## CuHf2O5 (C2/c)
ML-r2SCAN meta-GGA results
predicted bandgap volume deformation potential αV: 1.06 eV

## BaTa2O6 (C2/m)
ML-r2SCAN meta-GGA results
predicted bandgap volume deformation potential αV: 0.09 eV

## LiRaSb (Pbca)
ML-r2SCAN+rVV10 results
predicted bandgap volume deformation potential αV: 1.36 eV

## Ac2SeS2 (Immm)
ML-r2SCAN+rVV10 results
predicted bandgap volume deformation potential αV: 2.19 eV

## KCaZrNbBi4O12 (P21/m)
ML-r2SCAN meta-GGA results
predicted bandgap volume deformation potential αV: 1.72 eV

## Sr3SSe2 (Immm)
ML-r2SCAN+rVV10 results
predicted bandgap volume deformation potential αV: 2.18 eV

## Mn4Sb2O9 (P-3c1)
ML-r2SCAN+U results
predicted bandgap volume deformation potential αV: 0.35 eV

## SrCaCuO3 (C2/m)
ML-r2SCAN meta-GGA results
predicted bandgap volume deformation potential αV: 0.05 eV

## Cs2MnBr4 (Pnma)
ML-r2SCAN+rVV10 results
predicted bandgap volume deformation potential αV: -0.56 eV

## Mn2Cd3Se10 (P-1)
ML-r2SCAN meta-GGA results
predicted bandgap volume deformation potential αV: 1.29 eV

## Rb2CuBr4 (Pnma)
ML-r2SCAN+rVV10 results
predicted bandgap volume deformation potential αV: 1.57 eV

## La2CeTh4O13 (P1)
ML-r2SCAN meta-GGA results
predicted bandgap volume deformation potential αV: -1.36 eV

## CsAg(NO3)2 (P21/c)
ML-r2SCAN meta-GGA results
predicted bandgap volume deformation potential αV: 0.96 eV

## Ba4CoSbO8 (Cmmm)
ML-r2SCAN meta-GGA results
predicted bandgap volume deformation potential αV: -0.12 eV

## Na2NiS2 (Cmc21)
ML-r2SCAN meta-GGA results
predicted bandgap volume deformation potential αV: -0.07 eV

## Ba3Mn2(BO3)3Cl (C2221)
ML-r2SCAN meta-GGA results
predicted bandgap volume deformation potential αV: 0.01 eV

## Ba2IrF6 (Cmce)
ML-r2SCAN meta-GGA results
predicted bandgap volume deformation potential αV: -0.12 eV

## MnPTcO6 (Pbcn)
ML-r2SCAN+U results
predicted bandgap volume deformation potential αV: 3.47 eV

## Tc2O5(MoO4)2 (Pba2)
ML-r2SCAN+rVV10 results
predicted bandgap volume deformation potential αV: 0.80 eV

## RbLaP4O12 (C2/c)
ML-r2SCAN meta-GGA results
predicted bandgap volume deformation potential αV: -4.15 eV

## Sr4Sc5NbS6O7 (R-3)
ML-r2SCAN meta-GGA results
predicted bandgap volume deformation potential αV: 0.25 eV

## Sm2S3 (Ia-3)
ML-r2SCAN meta-GGA results
remark: 4f levels left out
predicted bandgap volume deformation potential αV: 1.24 eV

## Y2Mn6BiO15 (Cmc21)
ML-r2SCAN+U results
predicted bandgap volume deformation potential αV: 0.69 eV

## Ca2ZrTiN4 (P2/m)
ML-r2SCAN meta-GGA results
predicted bandgap volume deformation potential αV: 1.29 eV

## Cd13Br24 (P-3)
ML-r2SCAN+rVV10 results
predicted bandgap volume deformation potential αV: -0.19 eV

## Ca4TaNbCo2O12 (Cc)
ML-r2SCAN+U results
predicted bandgap volume deformation potential αV: -0.75 eV

## BaNi2SnS4 (P3121)
ML-r2SCAN meta-GGA results
predicted bandgap volume deformation potential αV: 0.74 eV

## AuNbF10 (P-1)
ML-r2SCAN+rVV10 results
predicted bandgap volume deformation potential αV: 0.45 eV

## Na2SnO3(SeO3) (P213)
ML-r2SCAN meta-GGA results
predicted bandgap volume deformation potential αV: -2.82 eV

## CsPrCdTe3 (Cmcm)
ML-r2SCAN+rVV10 results
remark: 4f levels left out
predicted bandgap volume deformation potential αV: 1.91 eV

## BiSb3Se6 (Cm)
ML-r2SCAN+rVV10 results
predicted bandgap volume deformation potential αV: 3.57 eV